Values estimated by a neural network for possibly hypothetical materials (not first-principles results):

amorphous Al0.69P0.31O1.81 was studied in ML-r²SCAN with HSE06's shift (remark: a learned potential made the glass; this method failed a lab check), where its predicted Tauc bandgap E_g equals 6.51 eV. Within ML-r²SCAN with HSE06's shift, amorphous Mg0.81Si0.19O1.19 (remark: a learned potential made the glass; this method failed a lab check) is found to have a predicted Tauc bandgap E_g of 4.83 eV. Within ML-r²SCAN with HSE06's shift, amorphous Ga19Si22Sb17Te42 (remark: a learned potential made the glass; this method failed a lab check) is found to have a predicted Tauc bandgap E_g of 0.75 eV. amorphous Bi33Te67 was studied in ML-r²SCAN with HSE06's shift (remark: a learned potential made the glass; this method failed a lab check), where its predicted Tauc bandgap E_g equals 0.83 eV. Within ML-r²SCAN with HSE06's shift, amorphous Hf85Co15 oxide (remark: a learned potential made the glass; this method failed a lab check) is found to have a predicted Tauc bandgap E_g of 4.50 eV. amorphous B67Mg26Si7 oxide was studied in ML-r²SCAN with HSE06's shift (remark: a learned potential made the glass; this method failed a lab check), where its predicted Tauc bandgap E_g equals 7.07 eV. Within ML-r²SCAN with HSE06's shift, amorphous Sc43B30Ca17Si10 oxide (remark: a learned potential made the glass; this method failed a lab check) is found to have a predicted Tauc bandgap E_g of 5.88 eV. Within ML-r²SCAN with HSE06's shift, amorphous Ti0.58Al0.3Zn0.12O1.73 (remark: a learned potential made the glass; this method failed a lab check) is found to have a predicted Tauc bandgap E_g of 4.16 eV. amorphous B0.59Ta0.24Sc0.17O1.74 was studied in ML-r²SCAN with HSE06's shift (remark: a learned potential made the glass; this method failed a lab check), where its predicted Tauc bandgap E_g equals 5.25 eV. amorphous La58Al38Ta4 oxide was studied in ML-r²SCAN with HSE06's shift (remark: a learned potential made the glass; this method failed a lab check), where its predicted Tauc bandgap E_g equals 5.40 eV. amorphous Si0.45In0.33Hf0.22O1.835 was studied in ML-r²SCAN with HSE06's shift (remark: a learned potential made the glass; this method failed a lab check), where its predicted Tauc bandgap E_g equals 4.33 eV. Within ML-r²SCAN with HSE06's shift, amorphous Ti0.59Al0.41O1.795 (remark: a learned potential made the glass; this method failed a lab check) is found to have a predicted Tauc bandgap E_g of 4.14 eV.